{"formula": "W3MoTe2Se6", "sg": "No. 160", "xc": "ML-r²SCAN+rVV10", "estimated energy gap [eV]": 0.80}
{"formula": "CdSc2Dy4SiO12", "sg": "No. 143", "xc": "ML-r2SCAN", "static εr": 19.3}